However they are worded, all statements below give machine-learned estimates of the named method's results, not calculations or measurements. Some random noise has been added.

Evaluating the defect binding energy (pair and separate parts all uncharged, positive means bound) for O substituting for Te with an interstitial Cu atom as its nearest neighbour in CdTe with surrogate HSE06 gives 0.5 eV.
The predicted neutral-pair binding energy for zinc-blende ZnTe containing Si on the Te sublattice and one Br atom in place of a host Te atom as nearest neighbours, using surrogate HSE06, is 1.84 eV.
System: substitutional As at the interface of SiGe(110) with an overlayer of Ru2Si (remark: an idealized interface); functional: surrogate r2SCAN; segregation energy (negative when the best interface site is more stable than a site inside the semiconductor): -0.71 eV.
With exchange and correlation described by surrogate r2SCAN, the relaxed separation work for the interface between Be(0001) and B-ended aluminium diboride-type NbB2(0001) containing P at a dose of 1.7e14 cm^-2 (remark: not checked against measurements) is 0.8 J/m2.
The surrogate HSE06 number for the neutral binding energy (referenced to the two isolated neutral defects, positive if pairing is favoured) of Pt on the Si sublattice and the Pd interstitial in adjacent positions in the SiGe, ordered as zinc blende (the real alloy is random) lattice is 1.5 eV.
The surrogate HSE06 data give the pair binding energy (neutral charge states, negative if unbound) for HfO2 (P21/c) with B occupying one Hf site sitting right next to S substituting for O as 1.64 eV.
